Machine-learning estimates, not calculations

InGaZnO4 in P2/m, substitutional Hf impurity at the Zn site complexed with an O-on-Ga antisite (HfZn–OGa), an ordered alloy by ML-estimated HSE (remark: shallow levels aren't counted) => double donor level (2+/1+) above E_v 1.74 eV
Si, migration of the Ta_Si–V_Si pair, q = 0 by surrogate r²SCAN => migration barrier 2.2 eV
zinc-blende SiGe in F-43m, Al on Si's site next to Be on Ge's site, an ordered alloy by ML-HSE => complex binding energy for Al_Si′ + Be_Ge′′ → (Al_Si–Be_Ge)′′′ (isolated defects minus complex) -1.01 eV
wurtzite GaN in P63mc, As on N's site next to interstitial K by ML-predicted HSE => complex binding energy for neutral defects (isolated defects minus complex) 0.19 eV